crystal & symmetry & system & method & remark & result \\
\hline
Al1 Cu3 S4 (102) & I$\bar{4}$2m, No. 121 & - & ML-r²SCAN & - & work function φ 5.9 eV \\
amorphous Fe74B21W5 & - & - & ML-r²SCAN & a learned potential made the glass; the modulus is about 15% above a fully relaxed glass's & Young's modulus of elasticity 181 GPa \\
GaAsP (P content 25%)/AlP on a (001) GaAs substrate & - & - & ML-HSE06 + SOC & this method failed a lab check & conduction band lineup (second layer measured from the first layer) -0.5 eV \\
Ag2W2O7 & P-1 & interstitial H & ML-DD-RSH-CAM & further charges may be stable & (1-/0) charge transition level above the VBM 3.5 eV \\
P6$_3$mc BeO(10$\bar{1}$0) with an I$\bar{4}$ Ni$_3$P(110) overlayer & - & - & ML-r2SCAN+rVV10 with HSE06 band edges & this method failed a lab check & electron barrier height 5.2 eV \\
PtS (platinum(II) sulfide) & P4$_2$/m, No. 84 & N-for-S substitution (N$_{\mathrm{S}}$), under the most favorable growth conditions for the defect & ML-r2SCAN with HSE06 band edges & further charges may be stable & defect formation energy E^f for a mid-gap Fermi level 3.5 eV \\
TeO3 & P-1 & - & ML-r²SCAN & without LO-TO splitting & top zone-centre optical mode 835 cm-1 \\
Mg2 Se1 Te1 & I$\bar{4}$2d, No. 122 & Sb-for-Te substitution (Sb$_{\mathrm{Te}}$) & ML-r2SCAN+rVV10 with HSE06 band edges & further charges may be stable & (1-/0) charge transition level above the VBM 1.5 eV \\
Cs3 La1 Sb2 & Ibam, No. 72 & - & ML-r²SCAN & - & B$_0$ 12 GPa \\
monolayer MoSSe (Se side down) in contact with Ta$_2$Se & - & - & ML-r2SCAN+rVV10 & - & W$_{ad}$ (unrelaxed) 0.3 J m⁻² \\
Ge1 K2 Mg1 O4 & P$\bar{1}$, No. 2 & - & an ML model of a calculation of effective masses (r2SCAN on HSE06's structure, without spin-orbit coupling) & - & mean hole effective mass m$_h$* 10 m_e \\
Sc3MnH2Cl11 & R-3 & - & ML-r2SCAN+U+rVV10 and HSE06 & - & low-frequency dielectric constant 6.4 \\
Cu2 Pd1 Sn2 & P6$_3$/mmc, No. 194 & - & ML-r2SCAN+rVV10 & - & estimated energy band gap 0.0 eV \\
monolayer SnS in contact with TiSe$_2$ & - & - & ML-r2SCAN+rVV10 & - & W$_{ad}$ (unrelaxed) 0.4 J m⁻² \\
SAl5 & P6/mmm & (10-11) surface & ML-r²SCAN & - & specific surface energy 0.7 J m⁻² \\
Si1 W3 (0001) & P6$_3$/mmc, No. 194 & - & ML-r²SCAN & - & work function φ 4.9 eV \\
Ti (titanium) & P6$_3$/mmc, No. 194 & dilute solid solution of platinum & ML-r²SCAN & - & heat of solution ΔH$_{sol}$ from the pure element -1.8 eV \\
Nb1 O32 Zr15 & I222, No. 23 & - & ML-HSE06 & - & estimated energy band gap 2.0 eV \\
monolayer arsenene in contact with Ag(111) & - & - & ML-r2SCAN+rVV10 & - & W$_{ad}$ (unrelaxed) 0.8 J m⁻² \\
antifluorite dimagnesium carbide & - & Al-for-C substitution (Al$_{\mathrm{C}}$) & ML-DD-RSH-CAM & further charges may be stable & (1-/0) charge transition level above the VBM 1.1 eV \\
As4 Be1 Ga2 Si1 & I$\bar{4}$2m, No. 121 & - & ML-r²SCAN & - & electronic part of the relative permittivity at the r²SCAN level 10 \\
Bi1 Sn1 & Fm$\bar{3}$m, No. 225 & - & ML-r2SCAN, from the Fermi surface & - & ⟨ω$_p$⟩ 9.6 eV \\
SrTiO$_3$ (strontium titanate) & P6$_3$/mmc, No. 194 & (11$\bar{2}$0) slab & ML-r²SCAN & - & specific surface energy 1.1 J m⁻² \\
Ge1 K2 Te2 & P2$_1$/m, No. 11 & - & ML-r2SCAN+rVV10 & - & estimated energy band gap 1.2 eV \\
InAlAs (In content 62.5%)/InAlP (In content 6.25%) on a (001) GaSb substrate & - & - & ML-HSE06 + SOC & this method failed a lab check & conduction band lineup (second layer measured from the first layer) 0.1 eV \\
Hf9 In1 Sn2 & P4/mmm, No. 123 & - & ML-r²SCAN & - & ħω_p 3.1 eV \\
SO$_3$ (sulfur trioxide) & Pbcn, No. 60 & (010) slab & ML-r²SCAN & - & specific surface energy 0.1 J m⁻² \\
GaWO3(OH)3 & P63 & - & ML-r2SCAN+rVV10 & - & effective mass of electrons 4 m_e \\
As7 Bi1 In1 Li2 Se12 & R$\bar{3}$m, No. 166 & - & ML-r²SCAN & - & estimated energy band gap 0.0 eV \\
CuMoCl$_6$·4H$_2$O & P2$_1$/c, No. 14 & - & ML-r2SCAN+rVV10 and HSE06 & - & low-frequency dielectric constant 5.9 \\
RhIn on CdZnTe2(001) & - & - & ML-r²SCAN & - & interface energy 0.8 J m⁻² \\
CaIn2SiP4 & I-4 & (100) surface & an ML model of the study of adsorption in HSE06 (starting from r2SCAN+rVV10's structures) & - & ΔE_H* (HSE06) -0.2 eV \\